Within ML-r²SCAN with HSE06 band edges, the point defect Mg_In in In3AlP4 (P-43m, No. 215) (remark: further charges may be stable) is found to have a transition level above valence band (0/-1) of 0.07 eV.